# Approximate values from a learned model for materials that may not exist

| Formula | Space group | Method | Result |
|---|---|---|---|
| Ba$_3$PdIn$_3$La$_2$ | P-62m, #189 | ML-DFT (r2SCAN) | ε$_2$ at 3 eV excluding the intraband (Drude) term 8.9 |
| SrV2O6 | P21/c | ML-DFT (r2SCAN) | energy separation between the two highest valence bands 0.001 eV |
| RbFe$_3$GaAl$_2$ | P4/nmm, #129 | ML-r2SCAN+rVV10 | volume per atom 19.3 Å^3/atom |
| Co$_4$Sb$_5$ | I4/mmm, #139 | ML-DFT (r2SCAN) | volume-normalized absorption cross section of a small nanosphere in water (400–700 nm) 11.5 μm²/μm³ |